{"compound": "Au3PdTe4", "space_group": "P-43m", "method": "ML-r2SCAN+rVV10", "G [GPa]": 11.6}
{"compound": "rhombohedral ZnIr", "space_group": "R-3m", "method": "ML-r²SCAN", "G [GPa]": 96}
{"compound": "orthorhombic La9Co6Sn10Ge14", "space_group": "Immm", "method": "ML-GGA-PBEsol", "G [GPa]": 52}
{"compound": "LaScPd5Si2", "space_group": "P4/mmm", "method": "ML-r²SCAN", "G [GPa]": 49}
{"compound": "monoclinic RbAgZrSe2S", "space_group": "P21/m", "method": "ML-r²SCAN", "G [GPa]": 17.8}
{"compound": "rhombohedral NaLa4S5", "space_group": "R-3m", "method": "ML-r²SCAN", "G [GPa]": 32.1}
{"compound": "BaSrO3", "space_group": "Cm", "method": "ML-r2SCAN+U", "G [GPa]": 34.3}
{"compound": "orthorhombic Ni2Pd", "space_group": "Immm", "method": "ML-GGA-PBEsol", "G [GPa]": 83}
{"compound": "trigonal NaLiSc2Te4", "space_group": "P-3m1", "method": "ML-r2SCAN+rVV10", "G [GPa]": 24.9}
{"compound": "monoclinic RaSr3Zr4Se12", "space_group": "Pm", "method": "ML-r2SCAN+rVV10", "G [GPa]": 26.3}
{"compound": "monoclinic Li9FeGe3O12", "space_group": "Pm", "method": "ML-r2SCAN+rVV10", "G [GPa]": 43.5}
{"compound": "hexagonal RbLaYPt6", "space_group": "P63mc", "method": "ML-r²SCAN", "G [GPa]": 46.2}
{"compound": "tetragonal MgAu4Al3", "space_group": "I4/mmm", "method": "ML-r²SCAN", "G [GPa]": 25.1}
{"compound": "CaZrSiF2", "space_group": "P3m1", "method": "ML-r²SCAN", "G [GPa]": 41.3}
{"compound": "K3SbO4", "space_group": "Pnma", "method": "ML-r²SCAN", "G [GPa]": 14.6}
{"compound": "trigonal Pd2GeSb", "space_group": "P3m1", "method": "ML-GGA-PBEsol", "G [GPa]": 31.4}
{"compound": "monoclinic In12Zr35N25", "space_group": "C2/m", "method": "ML-GGA-PBEsol", "G [GPa]": 90}
{"compound": "rhombohedral Hf9B2C4SeO2", "space_group": "R-3", "method": "ML-r²SCAN", "G [GPa]": 143}
{"compound": "rhombohedral Ti4MgIn2", "space_group": "R-3m", "method": "ML-r²SCAN", "G [GPa]": 42.1}
{"compound": "tetragonal Zn3SmNS3", "space_group": "P-4m2", "method": "ML-r2SCAN+rVV10", "G [GPa]": 41.0}
{"compound": "orthorhombic GdZn2Fe4AgS10", "space_group": "Ama2", "method": "ML-r²SCAN", "G [GPa]": 20.4}
{"compound": "triclinic K4FeTe3", "space_group": "P1", "method": "ML-r²SCAN", "G [GPa]": 7.0}
{"compound": "tetragonal InGaNi2Mo2", "space_group": "I4/mmm", "method": "ML-r²SCAN", "G [GPa]": 75}
{"compound": "tetragonal Sr5Cu3F", "space_group": "I4/mcm", "method": "ML-r²SCAN", "G [GPa]": 14.6}
{"compound": "ScSiHg4Al2", "space_group": "R-3m", "method": "ML-r²SCAN", "G [GPa]": 16.9}
{"compound": "orthorhombic ScZnGa4", "space_group": "Immm", "method": "ML-r²SCAN", "G [GPa]": 39.0}
{"compound": "monoclinic CsGe3P2", "space_group": "C2/m", "method": "ML-r2SCAN+rVV10", "G [GPa]": 27.5}
{"compound": "triclinic SbF3", "space_group": "P-1", "method": "ML-r2SCAN+rVV10", "G [GPa]": 12.7}
{"compound": "CuV2Te2O10", "space_group": "P-1", "method": "ML-r2SCAN+U", "G [GPa]": 41.8}
{"compound": "monoclinic Cs2BaW2O8", "space_group": "P21/c", "method": "ML-r²SCAN", "G [GPa]": 10.3}
{"compound": "rhombohedral VGeS3", "space_group": "R-3", "method": "ML-r2SCAN+rVV10", "G [GPa]": 25.2}
{"compound": "RaHo4Cr2Au2O16", "space_group": "P4/mmm", "method": "ML-r2SCAN+U", "G [GPa]": 47.3}